formula & symmetry & functional & absorptive part of the interband relative permittivity at 5 eV \\
\hline
Mg₄YLi₃ & P4/mmm & ML-r2SCAN & 2.21 \\
Bi₁₅Ag₁₆In₅Sc₄ & P-1 & ML-r2SCAN & 4.90 \\